Surrogate-model predictions

Calculations on Cu₃Au(111) on OsO₂(110) with ML-estimated r2SCAN+rVV10 (remark: this method has passed no lab check, and failed one on pairs that react) yield a reversible work per unit area to separate the interface into two free surfaces of 1.7 J m-2.
Calculations on P21 HfZrO4(001) [ferroelectric hafnia (100)] on R-3c Ba3W2O9(01-12) with ML-estimated r2SCAN+rVV10 yield a work per unit area to separate the interface into two free surfaces of 0.8 J m-2.
With ML-estimated r2SCAN+rVV10, we obtain for Nb(110) on CoSi2(111) (fluorite structure) (remark: this method has passed no lab check, and failed one on pairs that react) a reversible work per unit area to separate the interface into two free surfaces of 4.1 J m-2.
Calculations on Ni₃Si(110) (Pm3̄m)/CrB(010) (Cmcm) with ML-estimated r2SCAN+rVV10 yield a work per unit area to separate the interface into two free surfaces of 5.1 J m-2.
With ML-estimated r2SCAN+rVV10, we obtain for YNi₂(110) (Fd3̄m)/Mo(110) (Im3̄m) a work per unit area to separate the interface into two free surfaces of 4.3 J m-2.
Calculations on ZrO₂(101) (P4₂/nmc)/Ge₂As₂Te₅(0001) (P3̄m1) with ML-estimated r2SCAN+rVV10 yield a work per unit area to separate the interface into two free surfaces of 0.3 J m-2.
With ML-estimated r2SCAN+rVV10, we obtain for Pr(0001) (P6₃/mmc)/Hf₅Ge₃(101̄1) (P6₃/mcm) a work per unit area to separate the interface into two free surfaces of 2.6 J m-2.
With ML-estimated r2SCAN+rVV10, we obtain for Au₂O₃(100) (Fdd2)/KLaO₂(0001) (R3̄m) a work per unit area to separate the interface into two free surfaces of 1.5 J m-2.
Calculations on V₅Si₃(100) (I4/mcm)/ThGe(100) (Fm3̄m) with ML-estimated r2SCAN+rVV10 yield a work per unit area to separate the interface into two free surfaces of 2.9 J m-2.
Calculations on I4/mcm Mo5Si3(110) on P42/mnm ZnSb2O6(100) with ML-estimated r2SCAN+rVV10 (remark: this method failed a lab check: work of separation) yield a work per unit area to separate the interface into two free surfaces of 3.4 J m-2.
With ML-estimated r2SCAN+rVV10, we obtain for Pnma NiSi(011) on Pnma TiSi(210) a work per unit area to separate the interface into two free surfaces of 2.9 J m-2.
With ML-estimated r2SCAN+rVV10, we obtain for Nb₆C₅(111̄) (C2/m)/PbF₄(001) (I4/mmm) (remark: this method failed a lab check: work of separation) a work per unit area to separate the interface into two free surfaces of 6.4 J m-2.
Calculations on PaN(111) (Fm3̄m)/CaMg₂Sb₂(0001) (P3̄m1) with ML-estimated r2SCAN+rVV10 (remark: this method failed a lab check: work of separation) yield a work per unit area to separate the interface into two free surfaces of 1.5 J m-2.
Calculations on CrO₂(100) (P4₂/mnm)/TiB₂(101̄2) (P6/mmm) with ML-estimated r2SCAN+rVV10 yield a work per unit area to separate the interface into two free surfaces of 4 J m-2.
Calculations on Fm-3m ThGe(100) on R-3m NaTlO2(10-14) with ML-estimated r2SCAN+rVV10 (remark: this method failed a lab check: work of separation) yield a work per unit area to separate the interface into two free surfaces of 2.3 J m-2.
Calculations on CdO(100) (Fm3̄m)/Bi₂GeO₅(100) (Cmc2₁) with ML-estimated r2SCAN+rVV10 yield a work per unit area to separate the interface into two free surfaces of 1.3 J m-2.